Machine-learning estimates, not calculations

## alpha-Al2O3 (space group R-3c), Sn substituting for Al adjacent to the Sn-on-Al substitution
ML-predicted HSE06 results
binding energy (positive if they attract) (Sn_Al(+1) + Sn_Al(+1) → Sn_Al–Sn_Al(+2)): -0.47 eV

## 4H-SiC (space group P63mc), nearest-neighbour configuration of one C atom in place of a host Si atom and Cd substituting for Si
surrogate HSE06 results
pair binding energy (C_Si(0) + Cd_Si(-2) → C_Si–Cd_Si(-2)): 0.23 eV

## HfO2 (space group Pca21), substitutional La on the Hf sublattice paired with a Co interstitial
ML-HSE06 results
binding energy associated with La_Hf(0) + Co_i(+3) → La_Hf–Co_i(+3): 0.47 eV

## wurtzite GaN (space group P63mc), As on Ga's site next to Li on Ga's site
estimated HSE06 results
binding energy of the complex formed via As_Ga(+2) + Li_Ga(-2) → As_Ga–Li_Ga(0): 2.11 eV

## alpha-quartz SiO2 (space group P3221), N_i-Na_i pair
ML-estimated HSE06 results
binding energy of the complex formed via N_i(+1) + Na_i(+1) → N_i–Na_i(+2): -1.13 eV

## Hf0.5Zr0.5O2 in hafnia's polar orthorhombic form, with Hf and Zr in alternate (001) planes, scandium at a zirconium site paired with tungsten replacing a hafnium atom
ML-predicted HSE06 results
pair binding energy at total charge -1: 0.06 eV

## β-Ga2O3, Mo on Ga's site next to S on O's site
surrogate HSE06 results
binding energy (positive if they attract) (Fermi level at the host's own trapped hole's level): -3.09 eV